Within ML-r²SCAN, tetragonal Ru4Mo5Ga2Cr5Mn4 [P4/mmm] is found to have a mean interband ε2 from 800 to 2500 nm of 48.0. rhombohedral Au6Rh47Sc4Ca6 [R-3m] was studied in ML-r²SCAN, where its mean interband ε2 from 800 to 2500 nm equals 70.9. Th3Ru4In [R-3m] was studied in ML-r²SCAN, where its mean interband ε2 from 800 to 2500 nm equals 36.4. Within ML-r²SCAN, rhombohedral Ni4Al2ZrMg [R-3m] is found to have a mean interband ε2 from 800 to 2500 nm of 25.6. Within ML-r²SCAN, monoclinic Al3Pd2Sc2 [C2/m] is found to have a mean interband ε2 from 800 to 2500 nm of 38.3. Within ML-r2SCAN+rVV10, tetragonal NbIn9Te6 [I4/m] is found to have a mean interband ε2 from 800 to 2500 nm of 21.3. Y3IrPd [Cmcm] was studied in ML-r²SCAN, where its mean interband ε2 from 800 to 2500 nm equals 35.7. Within ML-r²SCAN, orthorhombic Pt5As4Te [Immm] is found to have a mean interband ε2 from 800 to 2500 nm of 40.1. Within ML-r²SCAN, monoclinic W2LuGe2 [Cm] is found to have a mean interband ε2 from 800 to 2500 nm of 27.6. Within ML-r²SCAN, Sr2PdGeSi2 [P2/m] is found to have a mean interband ε2 from 800 to 2500 nm of 17.5. Within ML-r²SCAN, hexagonal Ni6CaGe4 [P-6m2] is found to have a mean interband ε2 from 800 to 2500 nm of 38.7. tetragonal WIn6Sc9Zr2Mg [P4/mmm] was studied in ML-r²SCAN, where its mean interband ε2 from 800 to 2500 nm equals 37.0. Within ML-r²SCAN, orthorhombic GaCu3Ge [Pmmn] is found to have a mean interband ε2 from 800 to 2500 nm of 51.8. Within ML-r²SCAN, hexagonal CoWGe [P6_3/mmc] is found to have a mean interband ε2 from 800 to 2500 nm of 35.8. Within ML-r²SCAN, rhombohedral In9Mg2La [R-3m] is found to have a mean interband ε2 from 800 to 2500 nm of 77.7. tetragonal Al2Sc3 [P4/mmm] was studied in ML-r²SCAN, where its mean interband ε2 from 800 to 2500 nm equals 29.2.